Surrogate-model predictions

Within ML-predicted r2SCAN+rVV10, Pmmn Cu3Al(100) on R-3m SmSI(0001) (remark: this method failed a lab check: work of separation) is found to have a work of separation of 0.4 J m-2.

Within ML-predicted r2SCAN+rVV10, YbIn(110) (Pm$\bar{3}$m)/SrMg(100) (Pm$\bar{3}$m) is found to have a work of separation of 1.5 J m-2.

BiOCl(001) (P4/nmm)/LaP(100) (Fm$\bar{3}$m) was studied in ML-predicted r2SCAN+rVV10, where its work of separation equals 0.4 J m-2.

Within ML-predicted r2SCAN+rVV10, TbHg(110) (Pm$\bar{3}$m)/LiPb(11$\bar{2}$0) (R$\bar{3}$m) is found to have a work of separation of 1.6 J m-2.

the δ-MoN-type MoN(0001)–Al(111) interface was studied in ML-predicted r2SCAN+rVV10 (remark: this method has passed no lab check, and failed one on pairs that react), where its work of separation equals 3.1 J m-2.

Gd$_{2}$BiO$_{2}$(101) (I4/mmm)/Ti$_{2}$AlN(0001) (P6$_{3}$/mmc) was studied in ML-predicted r2SCAN+rVV10, where its work of separation equals 2.8 J m-2.

Within ML-predicted r2SCAN+rVV10, LaZn(100) (Pm$\bar{3}$m)/Ba$_{2}$Nb$_{5}$O$_{9}$(001) (P4/mmm) is found to have a work of separation of 2.2 J m-2.

Within ML-predicted r2SCAN+rVV10, LiTl(100) (Pm$\bar{3}$m)/Ta$_{2}$C(0001) (P$\bar{3}$m1) is found to have a work of separation of 2.5 J m-2.

the N-terminated δ-MoN-type MoN(11$\bar{2}$0)–Ag(001) interface was studied in ML-predicted r2SCAN+rVV10 (remark: this method has passed no lab check, and failed one on pairs that react), where its work of separation equals 1.1 J m-2.

Within ML-predicted r2SCAN+rVV10, LiTl(111) (Pm$\bar{3}$m)/Ti$_{2}$InN(0001) (P6$_{3}$/mmc) is found to have a work of separation of 2.7 J m-2.

Within ML-predicted r2SCAN+rVV10, P-3m1 ZrSe2(0001) on C2/c Y2GeO5(20-1) is found to have a work of separation of 0.5 J m-2.

Within ML-predicted r2SCAN+rVV10, ZrGe(010) (Pnma)/SrIn$_{2}$P$_{2}$(0001) (P6$_{3}$/mmc) (remark: this method failed a lab check: work of separation) is found to have a work of separation of 1.9 J m-2.